Estimates from a network trained on simulations for known or invented materials (not calculations):

LaInO3–NaTaO3 heterointerface, pseudomorphic on Ba0.5Pb0.5TiO3(001) | an ML model of a dielectric-dependent hybrid + SOC (remark: this method failed a lab check) | conduction band discontinuity ΔEc (positive if higher in NaTaO3) -1.2 eV